Surrogate-model predictions

ML-HSE06 run on o-HfO2 [Pca21], magnesium on the hafnium site next to molybdenum on the hafnium site finished: binding energy (positive if they attract) (Fermi level at the host's own trapped hole's level) = 0.13 eV
estimated r2SCAN run on SiC [P63mc], mobile interstitial Bi, q = +1, 4H finished: migration barrier = 2.52 eV